{"compound": "orthorhombic Ti2GaAl3", "space_group": "Cmmm", "method": "ML-DFT-r2SCAN", "shear modulus G [GPa]": 89}
{"compound": "cubic Ti6PtZn", "space_group": "Pm-3", "method": "ML-DFT-r2SCAN", "formation energy from the elements [eV/atom]": -0.39}
{"compound": "Mg6RhZn", "space_group": "I4/mmm", "method": "ML-DFT-r2SCAN", "plasma frequency [eV]": 5.98}
{"compound": "monoclinic Gd4Al4O11", "space_group": "Pm", "system": "Gd_Al + Al_Gd antisite pair, charge: 0", "method": "ML-DFT-r2SCAN", "total energy change on exchanging the positions of two nearby atoms [eV]": 4.21}
{"compound": "SbSe9 glass", "method": "ML-DFT-HSE06", "remark": "a learned potential made the glass", "estimated band gap (tail states excluded) [eV]": 1.87}
{"compound": "barium zinc tungsten zirconium oxide glass (Ba0.33Zn0.31W0.21Zr0.15O1.57)", "method": "ML-r2SCAN+rVV10", "remark": "a learned potential made the glass", "mass per unit volume [g/cc]": 5.81}
{"compound": "In(110) [I4/mmm]/TiW(100) [Fd-3m] [bcc (100)], fit 3", "method": "ML-r2SCAN+rVV10", "remark": "this method failed a lab check", "interface separation energy [J m⁻²]": 2.83}
{"compound": "HfSn on InGaAs2(001)", "method": "ML-DFT-r2SCAN", "interfacial energy σ [J m⁻²]": 0.11}
{"compound": "aluminum silicon tantalum oxide glass (Al0.5Si0.31Ta0.19O1.845)", "method": "an ML model of a learned potential", "density (d) [g/cc]": 3.63}
{"compound": "orthorhombic La2SiN3", "space_group": "Cmce", "method": "ML-DFT-r2SCAN", "bulk modulus B [GPa]": 139}
{"compound": "(Nb0.91Ta0.09)2O5 glass", "method": "ML-r2SCAN+rVV10", "remark": "a learned potential made the glass", "Young's modulus E [GPa]": 66}
{"compound": "orthorhombic MnZnF4", "space_group": "Cmmm", "method": "ML-r2SCAN+U and HSE06", "ion-clamped dielectric constant": 2.26}
{"compound": "amorphous Si47B30Al23 oxide", "method": "ML-r2SCAN+rVV10", "remark": "a learned potential made the glass", "formation energy relative to the pure elements [eV/atom]": -2.87}
{"compound": "Zr8CuNiSe6", "space_group": "P-62m", "method": "ML-DFT-r2SCAN", "plasma frequency [eV]": 2.37}
{"compound": "BaZn2As2", "space_group": "Pnma", "system": "(210) surface", "method": "ML-r2SCAN+rVV10", "ionization potential [eV]": 3.82}
{"compound": "tin indium zinc lanthanum oxide glass (Sn0.33In0.29Zn0.25La0.13O1.54)", "method": "ML-r2SCAN with HSE06's shift", "remark": "a learned potential made the glass; this method failed a lab check", "estimated optical band gap E_g from the Tauc plot [eV]": 2.53}
{"compound": "triclinic CaZn3NiS5", "space_group": "P1", "system": "N at the S position (N_{S})", "method": "ML-DD-RSH-CAM", "remark": "further charges may be stable", "E(0/−1) - E_VBM [eV]": 1.26}
{"compound": "monoclinic Na4InSbO6", "space_group": "C2", "method": "ML-r2SCANh", "estimated E_gap [eV]": 4.11}
{"compound": "hexagonal LaLuCo3Ni3B4", "space_group": "P6/mmm", "method": "ML-DFT-r2SCAN", "estimated E_gap [eV]": 0.00}
{"compound": "GaAs/GaAs0.75P0.25, strained to Ge (001)", "method": "ML-HSE06 + SOC", "remark": "this method failed a lab check", "barrier height for electrons going from GaAs to GaAs0.75P0.25 [eV]": 0.12}
{"compound": "CrB on CdSe(0001)", "method": "ML-DFT-r2SCAN", "interfacial energy σ [J m⁻²]": 2.02}
{"compound": "Ir(111) on Bi2O3(010)", "method": "ML-r2SCAN+rVV10 with HSE06 band edges", "Schottky barrier to the conduction band [eV]": 1.52}
{"compound": "amorphous Ge30Si6Ga11Se29Te24", "method": "ML-DFT-HSE06", "remark": "a learned potential made the glass", "estimated band gap (tail states excluded) [eV]": 1.71}
{"compound": "ScNb3O8", "space_group": "P-4m2", "method": "ML-DFT-r2SCAN", "estimated E_gap [eV]": 0.00}